Estimates for ideal, clean interfaces

formula & method & remark & interfacial work of separation [J/m²] \\
\hline
film of orthorhombic dicobalt silicide (001) on orthorhombic thallium fluoride (100) & ML-predicted r2SCAN+rVV10 & this method failed a lab check: work of separation & 0.75 \\
film of tetragonal molybdenum dioxide (100) on tetragonal Zr$_9$S$_2$ (101) & ML-predicted r2SCAN+rVV10 & - & 3.37 \\
Pm-3m PrCd(110) on P42/mnm Ti2N(111) & ML-predicted r2SCAN+rVV10 & - & 2.58 \\
film of cubic MgAu (100) on tetragonal copper indium diselenide (110) & ML-predicted r2SCAN+rVV10 & this method failed a lab check: work of separation & 1.31 \\
film of monoclinic zinc metavanadate (201) on monoclinic barium orthotitanate (001) & ML-predicted r2SCAN+rVV10 & - & 0.78 \\
film of hexagonal osmium (10$\bar{1}$0) on monoclinic lead sesquioxide (10$\bar{1}$) & ML-predicted r2SCAN+rVV10 & this method failed a lab check: work of separation & 3 \\
film of hexagonal sodium phosphide (10$\bar{1}$0) on orthorhombic ScAlN$_2$ (100) [wurtzite (11-20)] & ML-predicted r2SCAN+rVV10 & - & 0.78 \\
film of tetragonal NbPd$_3$ (001) on tetragonal CoPt (001) & ML-predicted r2SCAN+rVV10 & - & 6.06 \\